Surrogate-model predictions

Fm-3m Cu(100) on I4/mmm NbGa3(112) by ML-predicted r²SCAN+rVV10 → work of interfacial separation 2.98 J/m^2
tetragonal SnO₂(100) with a tetragonal LaOBr(001) overlayer by ML-predicted r²SCAN+rVV10 → work of interfacial separation 0.26 J/m^2